Approximate values: calculated results with some random noise added.

The dopant energy at the interface relative to that in bulk InP for Sn in place of Ga or In at the interface of In0.5Ga0.5As on InP(001) (1.43×10¹⁴ per cm²), according to approximate hybrid DFT (HSE06), is -0.1 eV.
The approximate r2SCAN with HSE06 band edges functional places the hole injection barrier for Y3Si5 on Ga2AsSb(110) (remark: this method failed a lab check: a barrier's change between two contacts on one III–V crystal; this method failed a lab check: a barrier's change between two nitrides or other such compounds on Si or Ge) at 0.06 eV.
For W migration by the interstitial mechanism in Y2O3 (Ia-3, bixbyite, charge +2, unpaired electrons: 2), approximate hybrid DFT (HSE06) gives the energy barrier for three-dimensional migration as about 2.71 eV.
When S incorporated on Ge or Si sites at the boundary between the Si0.5Ge0.5 layer and the underlying Si(110) (1.19×10¹⁴ per cm²) (remark: the alloy is an ordered stand-in) is treated with approximate DFT (r2SCAN), the substitutional impurity energy in the fifth atomic plane of silicon, referenced to the principal interfacial site is about 0.09 eV.
The approximate r2SCAN (VASP, unrelaxed, k points: 2) value of the segregation energy relative to the bulk for P substituting for Ge in plane 3 (site 1, 4 Ge neighbors) at the a-Ti0.50Ge0.50/Ge interface, sample 2 is -0.6 eV.
